Estimated by a model fitted to DFT

Q: What does ML-predicted HSE06 give for the N_O-V_Hf complex in baddeleyite-type HfO2?
A: The Fermi-level-dependent binding energy at the conduction band's bottom is -1.02 eV.